Estimates, from a fitted model

Likewise, RbBiMo2O8 possesses an ML-estimated volume per atom of 15.9 Å³.